Machine-learning estimates, not calculations

Calculations on LaRh2(111) deposited on Nb2GaC(0001) with ML-predicted r²SCAN+rVV10 yield a work of separation of 3.4 J/m^2.
Calculations on Nb6C5(110) deposited on Tl(10-11) with ML-predicted r²SCAN+rVV10 yield a work of separation of 1.7 J/m^2.
Calculations on Zr5Te4(100) deposited on CoSi(110) with ML-predicted r²SCAN+rVV10 yield a work of separation of 1.3 J/m^2.
Calculations on Ta2B(001) deposited on AgLaOS(102) with ML-predicted r²SCAN+rVV10 (remark: this method failed a lab check: work of separation) yield a work of separation of 2.3 J/m^2.
With ML-predicted r²SCAN+rVV10, we obtain for ThRh3(110) deposited on Nb3B2(111) a work of separation of 5.2 J/m^2.
Calculations on LiPd(10-10) deposited on Ta5N6(0001) with ML-predicted r²SCAN+rVV10 yield a work of separation of 2.8 J/m^2.
Calculations on Be(0001) on TaB(111) (CrB structure) with ML-predicted r²SCAN+rVV10 (remark: this method has passed no lab check, and failed one on pairs that react) yield a work of separation of 3.7 J/m^2.
Calculations on R-3m PtTe(0001) on Pnnm OsSb2(101) with ML-predicted r²SCAN+rVV10 (remark: this method failed a lab check: work of separation) yield a work of separation of 1.1 J/m^2.